## CaO(001) (rock salt type) with a K(110) overlayer
ML-r²SCAN+rVV10 results
remark: this method failed a lab check
contact angle: 59 degrees

## LuYGaSbO7 (Imma)
ML-r2SCAN results
cohesive energy: 5.84 eV/atom

## U2SbN2 (P-3m1)
ML-r2SCAN results
resistivity times mean free path along best axis: 35.2 ×10⁻¹⁶ Ω m²

## KBiTe2 (R-3m)
ML-r2SCAN results
density: 5.62 g/cm³

## orthorhombic K4NaAlP2 (Ibam)
ML-r2SCAN results
reflectance (633 nm): 16.1 %

## tetragonal Zr2AlGaTe (P42/mnm)
ML-r2SCAN results
longitudinal sound speed: 5.12 km/s

## hexagonal Y8Ga2Cu21Pd15Pt14 (P63mc)
ML-r2SCAN results
volume: 15.2 Å³ per atom

## triclinic LiTlF4 (P-1)
ML-r²SCAN shifted to the HSE06 gap results
birefringence at long wavelengths: 0.057